The following values are all machine-learning estimates of the named functional's results, rather than calculations or measurements. Some random noise has been added.

Entry for the Zn/Si(110) heterointerface hosting substitutional Te on the Si site (remark: an idealized interface): ML-predicted r2SCAN segregation energy (dopant energy at the best interface site minus that inside the semiconductor) = about -2.62 eV.
We consider an interface between Ni2Si and SiGe(110) containing the Sn-on-Si substitution (remark: an idealized interface), for which the ML-predicted r2SCAN segregation energy (final minus initial energy as the dopant leaves the semiconductor interior for the best interface site) is -0.7 eV.
The short answer is that the ML-predicted r2SCAN bulk-to-interface segregation energy for the H_i defect at the Pd2Ge/Si(111) interface (remark: an idealized interface) is -0.2 eV.
We report the ML-predicted r2SCAN solute segregation energy (energy with the dopant at its preferred interface site less that with it in the semiconductor) for one Zr atom in an interstitial position sitting between the Gd3Si5 (AlB2 type with ordered vacancies) film and the Ge(111) surface (remark: an idealized interface) as -2.9 eV.
Based on ML-predicted r2SCAN, the segregation energy (minimum dopant energy over interface sites minus its energy within the semiconductor) for a substitutional Ga atom at the NiGe (MnP type)/SiGe(001) interface (remark: an idealized interface) is estimated at about -0.6 eV.
For an interface between MoNi4 and Si(111) containing the Sn_Si substitutional defect (remark: an idealized interface), the interfacial segregation energy (energy at the preferred interface site, taking the semiconductor interior as zero) at the ML-predicted r2SCAN level of theory is about -0.5 eV.
Method: ML-predicted r2SCAN; property: best-site segregation energy; structure: the Ga-on-Ge substitution at the YSi/Ge(110) interface (remark: an idealized interface); value: -0.58 eV.
The segregation energy (energy change on moving the dopant from inside the semiconductor to its most stable interface site) that ML-predicted r2SCAN assigns to a single Ni interstitial at the interface between Au and SiGe(001) (remark: an idealized interface) is -1.0 eV.
ML-predicted r2SCAN predicts the interface segregation energy for one Fe atom in an interstitial position located at the SiGe(001)/Cr3Si boundary (remark: an idealized interface) to be -2.7 eV.
